Machine-learning estimates for real and hypothetical materials (not calculations):

With ML-r²SCAN+rVV10, we obtain for the Sr₃P₂O₈ (011̄2)/MgS (100) interface an interfacial dipole energy of -1.34 eV.